Estimates for ideal, clean interfaces

According to surrogate r2SCAN+rVV10, a film of β′-TaRu(101) on orthorhombic ScGe2(010) has an ideal work of separation of 3.93 J/m².